A fitted model's guesses (not first-principles results).

CePdMgSi₂ (cerium palladium magnesium silicide) [I4̄m2, #119] by ML-r2SCAN -> reflectance at the dip minimum 43 %
Al-Zn-In-Ag compound Al₃Zn₁₀In₄Ag [P4/mmm, #123] by ML-r2SCAN -> reflectance at the dip minimum 81 %
BaGeTe₃ [P6₃/mmc, #194] by ML-r2SCAN+rVV10 -> reflectance at the dip minimum 29 %
Mg8ZnPtRhAu [I4/mmm] by ML-r2SCAN -> reflectance at the dip minimum 64 %
Sr₄Cu₄Sn₂BPd₂ [Fmmm, #69] by ML-r2SCAN -> reflectance at the dip minimum 39 %
TiAuSb2 [P4/nmm] by ML-r2SCAN -> reflectance at the dip minimum 54 %
MgZrP₂ (magnesium zirconium phosphide) [R3̄m, #166] by ML-r2SCAN -> reflectance at the dip minimum 29 %
ZnNiCrO₄ (zinc nickel chromium oxide) [Imma, #74] by ML-r2SCAN+U -> reflectance at the dip minimum 9 %